Values estimated by a neural network for known or invented materials (not first-principles results)

ML-r²SCAN+rVV10 run on Mo5O14Br2 [P21], (001) surface finished: ionization energy = 7.70 eV
ML-r²SCAN with hybrid band edges run on ML molybdenum diselenide/a-Al₀.₇Nb₀.₃O₁.₈ interface (remark: a learned potential made the glass; this method failed a lab check) finished: electron barrier = 0.85 eV
ML-r²SCAN+rVV10 run on CaAgBi8 [Fmmm] finished: shear modulus = 9.4 GPa
ML-r2SCAN meta-GGA run on MoRhO₄ [I4₁md] finished: shear modulus = 100 GPa